A fitted model's guesses for possibly hypothetical materials (not simulated directly)

## SrCaBiSbO6 (No. 16)
ML-r2SCAN results
valence-band hole effective mass: 1.1 m_e

## TeP2S7 (No. 205)
ML-r2SCAN+U results
valence-band hole effective mass: 3.2 m_e

## CuIn3As2Se2 (No. 115)
ML-HSE06 with spin-orbit coupling where it matters, averaged at 300 K, over all directions results
⟨m_h*⟩ (HSE06): 0.7 m_e

## ZnTiWO6 (P-31c)
ML-r2SCAN results
valence-band hole effective mass: 1.9 m_e

## Cs6Pu2Sn3Br6Cl20 (No. 139)
ML-r2SCAN+rVV10 results
valence-band hole effective mass: 5 m_e

## Yb(BH4)2 (No. 70)
ML-r2SCAN results
valence-band hole effective mass: 27 m_e

## MnCrTi3(PS4)6 (No. 1)
ML-r2SCAN+U results
valence-band hole effective mass: 4 m_e

## C14F34N12O12S4 (No. 2)
ML-r2SCAN+rVV10 results
valence-band hole effective mass: 18 m_e

## Hg2GaCl5 (mercury gallium chloride) (No. 67)
ML-r2SCAN+rVV10 results
valence-band hole effective mass: 1.8 m_e

## TiTa2O7 (titanium tantalum oxide) (No. 73)
ML-r2SCAN+rVV10 results
valence-band hole effective mass: 2.7 m_e

## Cd2LaInSe5 (cadmium lanthanum indium selenide) (No. 36)
ML-r2SCAN+rVV10 results
valence-band hole effective mass: 1.0 m_e

## KY(SO4)2 (P21/m)
ML-r2SCAN results
valence-band hole effective mass: 9 m_e

## C8H10N4Se2 (C2/c)
ML-r2SCAN+rVV10 results
valence-band hole effective mass: 4 m_e

## C9H10BrNO4Se (No. 2)
ML-r2SCAN+rVV10 results
valence-band hole effective mass: 6 m_e

## Mn5H8Pb5N2Cl2O2 (No. 14)
ML-r2SCAN+rVV10 results
valence-band hole effective mass: 2.4 m_e

## Rh(ClO3)2·4H2O (No. 2)
ML-r2SCAN+U+rVV10 results
valence-band hole effective mass: 17 m_e